Estimated by a model fitted to DFT

Within ML-r2SCAN, vanadium migration by the interstitial mechanism in AlAs in F-43m (zinc-blende, charge +2) is found to have a migration barrier of 1.68 eV.
F migration by the vacancy mechanism in ZnSe in F-43m (zinc-blende, on Se's site, paired with a vacancy of Se, charge +1) was studied in estimated HSE06, where its migration barrier equals 2.33 eV.
W migration by the interstitial mechanism in Ge in Fd-3m (diamond-cubic, charge +2) was studied in ML-predicted HSE06, where its migration barrier equals 1.22 eV.
Within ML-predicted r2SCAN, I migration by the interstitial mechanism in SnO2 in P42/mnm (rutile, charge -1) is found to have a migration barrier of 0.54 eV.